Surrogate-model predictions for materials that may not exist (not calculations)

ML-r²SCAN run on bismuth orthotantalate (P6₃/m, hexagonal) (remark: without LO-TO splitting) finished: maximum zone-center phonon frequency (no LO-TO splitting) = 868 cm-1
ML-r2SCAN+rVV10 run on amorphous (ZrO₂)₀.₅₆₆(Nb₂O₅)₀.₁₅₆(SrO)₀.₂₇₇ (remark: a learned potential made the glass) finished: ΔEf = -3.39 eV per atom